ML estimates for known or invented materials (not calculations)

When the (112) surface plane of AgCuGaAlS4 [I-4, no. 82] is calculated with ML-r2SCAN+rVV10, the ionization potential is 5.65 eV.